Estimates, from a fitted model

For each compound: ML-estimated bandgap [eV]; ML-estimated mean atomic volume [Å³]; ML-estimated thermal conductivity [W/(m K)]; ML-estimated θ_D [K]; ML-estimated shear modulus [GPa]
SmFe0.97Mg0.03O2.982: 2.12 11.6 4.84 480 82
SrZnSiSe4: 3.21 26 1.02 234 20.7
LaNdO3: 5.06 16.0 2.18 381 59
BiPSe0.2S3.8: 1.68 24 0.93 200 15.4
In2NiO4: 2.60 12.0 7.1 409 60
SH5CN5 (P212121): 3.90 10.2 1.91 270 5.5
InN0.95O0.05 (P63mc): 0.94 15.2 46.9 381 57
As0.01P0.99OsS: 1.40 15.0 19.9 497 141
KH3S2O6: 6.60 12.7 1.43 278 9.2
Yb2HgS4: 2.12 24 1.57 206 22.7
Ti3Br8: 1.53 28 1.25 157 10.1
Ca3SbBO3: 2.77 18.2 3.19 386 36.6
Ca4P2S: 1.92 24 2.23 393 34.1
FeGa(BO3)2: 2.82 8.9 11.1 691 94
Lu3YH12: 2.31 9.2 4.19 430 55
KTbSe3.6S0.4: 1.77 27 1.09 211 18.9